| Crystal | Symmetry | System | Functional | Remark | Result |
|---|---|---|---|---|---|
| MgB2 on Ge(111) | - | - | ML-r²SCAN with HSE06 band edges | this method failed a lab check | electron barrier 0.5 eV |
| monoclinic Na6(LaO4)2·H2O | No. 15 | - | ML-DFT (r2SCAN) | - | static permittivity 12 |
| RuAl(110) on CaO(110) (rock salt structure) | - | - | ML-r²SCAN+rVV10 with HSE06 band edges | - | electron barrier 2.0 eV |
| AlAs0.4375Sb0.5625/AlAs0.5Sb0.5 heterojunction, (110) orientation, at the in-plane lattice constant of GaAs | - | - | ML-HSE06 + SOC | this method failed a lab check | electron barrier from the first layer into the second 0.1 eV |
| a-Sb38Te62 (at.%) | - | - | an ML model of a learned potential | - | density 6.1 g/cm³ |
| amorphous Sn41In32W27 oxide | - | - | ML-r²SCAN+rVV10 | a learned potential made the glass | Young's modulus 92 GPa |
| TaNbIr2O10 | Amm2 | - | ML-r²SCAN+rVV10 | - | energy of formation -1.9 eV per atom |
| LaPb3(100) deposited on LuZn(100) [Pm-3m] | - | - | ML-r²SCAN+rVV10 | this method failed a lab check | work of separation 2.3 J/m² |
| Ba0.5Sr0.5ZrO3/LaInO3 on GdScO3(001) | - | - | an ML model of a dielectric-dependent hybrid + SOC | this method failed a lab check | hole barrier from the first layer into the second -0.6 eV |
| SnSb2Te4(0001)/GeF2(100) heterojunction | - | - | ML-r²SCAN+rVV10 with HSE06 band edges | - | valence offset (film less substrate) 2.3 eV |
| AlInAs2(112) [zincblende (110)]/InOF(011) heterojunction | - | - | ML-r²SCAN+rVV10 with HSE06 band edges | - | valence offset (film less substrate) 3.1 eV |
| FeIr7 | Fm-3m | - | ML-r²SCAN, quasi-harmonic to first order | - | mean linear thermal expansion at 300 K by r2SCAN 7 10⁻⁶/K |
| Mg2AgGe | P4/mmm | - | ML-DFT (r2SCAN) | - | predicted band gap 0.0 eV |
| monoclinic Y2MoO5 | No. 14 | (010) surface plane | ML-RPBE | - | adsorption energy of H by RPBE -0.2 eV |
| β-Al0.75In0.25GaO3/β-Al0.75In0.5Ga0.75O3 heterojunction, (−201) orientation, at the in-plane lattice constant of β-In0.25Ga1.75O3 | - | - | an ML model of a dielectric-dependent hybrid + SOC | this method failed a lab check | hole barrier from the first layer into the second -0.2 eV |
| RbIO3(11-20)/ZnSnF6(11-20) heterojunction | - | - | ML-r²SCAN+rVV10 with HSE06 band edges | - | valence offset (film less substrate) 3.6 eV |
| tetragonal bismuth tungstate | No. 136 | - | ML-DFT (r2SCAN) | - | electronic permittivity by r2SCAN 6.8 |
| monoclinic PbNi2HgTeO3 | No. 8 | - | ML-DFT (r2SCAN) | - | bulk modulus 45 GPa |
| AgAsO3 (2L) | - | - | ML-r²SCAN+rVV10 | this method failed a lab check | work of separation 0.38 J/m² |
| ErPt2 on an O-terminated diamond(001) substrate | - | - | ML-r²SCAN with HSE06 band edges | this method failed a lab check; 4f levels left out | electron barrier 4.1 eV |
| a-SiO2–La2O3 (88.3 mol% SiO2, 11.7 mol% La2O3) | - | - | ML-DFT (r2SCAN) | a learned potential made the glass | predicted gap with tail states 4.5 eV |
| Pd3Te8 | R-3m | - | ML-DFT (r2SCAN) | - | shear modulus 21 GPa |
| a-Ga2O3–Al2O3–TiO2 (46.2 mol% Ga2O3, 46.2 mol% Al2O3, 7.7 mol% TiO2) | - | - | ML-DFT (r2SCAN) | a learned potential made the glass | predicted gap with tail states 3.4 eV |
| ThSiO4(100) with a Cu(110) overlayer | - | - | ML-r²SCAN+rVV10 with HSE06 band edges | this method failed a lab check | electron barrier 2.5 eV |